Values estimated by a neural network for real and hypothetical materials.

We ran ML-r2SCAN with HSE06's shift on amorphous SiBYON (23.3 at.% Si, 16.2 at.% B, 2.1 at.% Y, 26.8 at.% O and 31.5 at.% N) (remark: a learned potential made the glass; this method failed a lab check) and found that its estimated Tauc gap is 4.77 eV.
We ran ML-r2SCAN with HSE06's shift on amorphous Se-Te-Ti-P (24 at.% Te, 23 at.% Ti and 16 at.% P, balance Se) (remark: a learned potential made the glass; this method failed a lab check) and found that its estimated Tauc gap is 1.16 eV.
When amorphous TeHfSiON (18.4 at.% Te, 9.5 at.% Hf, 6.1 at.% Si, 62 at.% O and 4 at.% N) is calculated with ML-r2SCAN with HSE06's shift (remark: a learned potential made the glass; this method failed a lab check), the estimated Tauc gap is 3.70 eV.
We ran ML-r2SCAN with HSE06's shift on amorphous Se-Sb (46 at.% Sb, balance Se) (remark: a learned potential made the glass; this method failed a lab check) and found that its estimated Tauc gap is 1.07 eV.